# ML estimates for possibly hypothetical materials

crystal; space group; case; theory; ionization energy [eV]
Mg2BeS3; Cc; (010) surface, from the bulk band edges; ML-r2SCAN+rVV10; 6.57
Rb5SbPb8; R-3m; (01-12) slab, from the bulk band edges; ML-HSE06; 2.48
Ag2MgSiS4; Pc; (010) slab, from the bulk band edges; ML-HSE06; 6.74
barium platinum fluoride (BaPtF6); R-3; (0001) slab, from the bulk band edges; ML-r2SCAN; 7.84